Surrogate-model predictions

At the ML-estimated HSE level, a Si–F defect pair (Si<sub>O</sub>–F<sub>O</sub>) in o-hafnium oxide [Pca2<sub>1</sub>, no. 29] (remark: shallow levels aren't counted) shows a charge-state transition level (−1/+1) referenced to the VBM of 3.21 eV.
According to estimated HSE, a W–Hf defect pair (W<sub>In</sub>–Hf<sub>In</sub>) in bixbyite indium oxide (remark: shallow levels aren't counted) has a charge-state transition level (+3/+4) referenced to the VBM of 2.22 eV.
According to ML-estimated HSE, Lu on C's site next to Pd on Si's site in 4H-SiC [P63mc] (remark: shallow levels aren't counted) has a charge-state transition level (+2/+3) referenced to the VBM of 0.09 eV.
According to ML-HSE, a Ta–Sc defect pair (Ta<sub>Al</sub>–Sc<sub>Al</sub>) in α-alumina (remark: shallow levels aren't counted) has a charge-state transition level (−4/−3) referenced to the VBM of 8.09 eV.
According to estimated HSE, Cu on La's site next to Sb on La's site in hexagonal La2O3 [P-3m1] (remark: shallow levels aren't counted) has a charge-state transition level (−4/−2) referenced to the VBM of 4.37 eV.
At the estimated HSE level, a Si–I defect pair (Si<sub>N</sub>–I<sub>N</sub>) in beta-silicon nitride (remark: shallow levels aren't counted) shows a charge-state transition level (+1/+3) referenced to the VBM of 2.02 eV.
According to ML-HSE, Se on O's site next to interstitial C in α-quartz GeO2 [P3121] (remark: shallow levels aren't counted) has a charge-state transition level (−2/0) referenced to the VBM of 4.97 eV.
At the ML-HSE level, a hafnium divacancy (V<sub>Hf</sub>–V<sub>Hf</sub>) in ordered Hf<sub>0.5</sub>Zr<sub>0.5</sub>O<sub>2</sub> [Pc, no. 7] (chemically ordered alloy) (remark: shallow levels aren't counted) shows a charge-state transition level (−1/0) referenced to the VBM of 1.56 eV.
According to ML-HSE, Fe on Ga's site next to Te on N's site in wurtzite GaN [P63mc] (remark: shallow levels aren't counted) has a charge-state transition level (0/+1) referenced to the VBM of 1.96 eV.
According to ML-predicted HSE, a Li–K defect pair (Li<sub>i</sub>–K<sub>Si</sub>) in alpha-quartz silica [P3<sub>2</sub>21, no. 154] (remark: shallow levels aren't counted) has a charge-state transition level (−2/−1) referenced to the VBM of 3.6 eV.
According to ML-predicted HSE, a P–Na defect pair (P<sub>Zr</sub>–Na<sub>Zr</sub>) in baddeleyite (zirconia) (remark: shallow levels aren't counted) has a charge-state transition level (−4/−2) referenced to the VBM of 4.7 eV.